Surrogate-model predictions

Formula & Functional & Remark & Result \\
\hline
Cmcm NiB(111) on Fm-3m ThN(111) & ML-r²SCAN+rVV10 & - & interface separation energy 3.8 J m⁻² \\
PrH2(110) on top of LaSF(001) & ML-r²SCAN+rVV10 & this method failed a lab check: work of separation & interface separation energy 0.9 J m⁻² \\
hexagonal La(0001) on top of Fe(100) & ML-r²SCAN+rVV10 & - & interface separation energy 2.9 J m⁻² \\
Sr(001)/MoO2(−101) (tugarinovite structure) & ML-r²SCAN+rVV10 & this method has passed no lab check, and failed one on pairs that react & work of interfacial separation per unit area 2.2 J m⁻² \\
R-3m SmSI(0001) on I4/mmm Sr3Ti2O7(001) & ML-r²SCAN+rVV10 & - & interface separation energy 0.3 J m⁻² \\
Zr5Si3(10-10) on top of Ta2B(101) & ML-r²SCAN+rVV10 & - & interface separation energy 4.4 J m⁻² \\
AgInTe2(110) on top of Mg2Si(110) & ML-r²SCAN+rVV10 & - & interface separation energy 1.4 J m⁻² \\
NiSi2(111) on top of Nb2Se3(10-1) & ML-r²SCAN+rVV10 & - & interface separation energy 0.7 J m⁻² \\
GaF3(01-12) on top of K2Te(110) & ML-r²SCAN+rVV10 & - & interface separation energy 0.6 J m⁻² \\
Rh(001)/V2C(111) (ζ-Fe2N structure) & ML-r²SCAN+rVV10 & this method has passed no lab check, and failed one on pairs that react & work of interfacial separation per unit area 5.1 J m⁻² \\
P63/mmc Sc2O2S(0001) on Pmmm KAuO2(011) & ML-r²SCAN+rVV10 & - & interface separation energy 0.7 J m⁻² \\
Ir(110) on top of VNi3(001) & ML-r²SCAN+rVV10 & - & interface separation energy 5.9 J m⁻² \\
CdBr2(0001) on top of LiH(100) & ML-r²SCAN+rVV10 & - & interface separation energy 0.2 J m⁻² \\
Pd2B(010) on top of SrSn(010) & ML-r²SCAN+rVV10 & - & interface separation energy 2.1 J m⁻² \\
NdPt2(110) on top of B6O(01-12) & ML-r²SCAN+rVV10 & this method failed a lab check: work of separation & interface separation energy 3 J m⁻² \\
Sr3V2O8(01-12) on top of Ba3P2O8(01-15) & ML-r²SCAN+rVV10 & - & interface separation energy 0.9 J m⁻² \\
LaBi(100) on top of BaHfN2(001) & ML-r²SCAN+rVV10 & this method failed a lab check: work of separation & interface separation energy 0.6 J m⁻² \\
NbP(103) on top of InBO3(10-14) & ML-r²SCAN+rVV10 & this method failed a lab check: work of separation & interface separation energy 1 J m⁻² \\
Ni2Si(001) on top of NbPd3(101) & ML-r²SCAN+rVV10 & - & interface separation energy 4.9 J m⁻² \\
Al(111)/ZnO(10−10) (wurtzite structure) & ML-r²SCAN+rVV10 & this method failed a lab check: a work of adhesion's change between two substrates & work of interfacial separation per unit area 1.6 J m⁻² \\
P63/mmc Be(0001) on P4/nmm BiOI(001) & ML-r²SCAN+rVV10 & this method failed a lab check: work of separation & interface separation energy 0.2 J m⁻² \\
Ni(111) on SiO2(0001) (quartz structure) & ML-r²SCAN+rVV10 & this method failed a lab check: a work of adhesion's change between two substrates & work of interfacial separation per unit area 0.4 J m⁻² \\
LaCuO2(01-12) on top of NaI(100) & ML-r²SCAN+rVV10 & - & interface separation energy 0.4 J m⁻² \\
HfB12(111) on top of YAg(111) & ML-r²SCAN+rVV10 & - & interface separation energy 3.8 J m⁻² \\